Estimates, from a fitted model

props['Cd₂BeSe₃']['ML-estimated refractive index'] = '2.47'
entry: IrK₈O₆ (R3̄) | ML-estimated energy gap | 0.8 eV
> what's the room-temperature ML-estimated Debye temperature θ_D of MgPt₀.₀₂₅Pd₁.₂₂₅Sb?
304 kelvin
Recall: the ML-estimated Debye temperature of NaOPt₃ is 184 K.
The reference value for the ML-estimated energy gap of K₃V₀.₉₈Sb₀.₀₂O₄ is 2.6 eV.
The ML-estimated Debye temperature θ_D of SnHfSb is generally given as 273 kelvin.
Worth remembering: Li0.1ZnCu1.9GeSe4 has an ML-estimated fundamental band gap of 1.79 eV.
The ML-estimated bandgap of Sc₀.₉₁Yb₀.₀₉BO₃ is 4.84 eV.